Predictions of a model fitted to DFT for known or invented materials (not first-principles results).

We ran ML-r2SCAN on Zn(NH2)F (No. 107) and found that its high-frequency dielectric constant ε∞ is 2.39.
We ran ML-r2SCAN on CdTaF6 (No. 139) and found that its predicted energy band gap is 0.77 eV.
We ran ML-DD-RSH-CAM on a silicon-on-boron substitution (SiB) in SrAl2O(BO3)2 (No. 155) (remark: further charges may be stable) and found that its acceptor ionization energy (0/-) is 7.10 eV.
We ran ML-r2SCAN on amorphous Zn39Lu28W22Sn11 oxide (remark: a learned potential made the glass) and found that its total dielectric constant (electronic + ionic) is 14.4.
When a cubic SrCl2(111)/trigonal Sm2O2S(0001) stack is calculated with ML-r2SCAN+rVV10 (remark: this method failed a lab check), the work per unit area to separate the interface into two free surfaces is 0.65 J/m².
We ran ML-r2SCAN+rVV10 on Al3Zn6BiSeO8F12 (No. 10) and found that its bulk modulus is 144 GPa.
When a ZrCr2 contact on c-BN(110) is calculated with ML-r2SCAN with HSE06 band edges (remark: this method failed a lab check), the Schottky barrier to the conduction band is 3.05 eV.
When BiTaO4 (I41/a) is calculated with ML-HSE06, the high-frequency dielectric constant ε∞ is 5.12.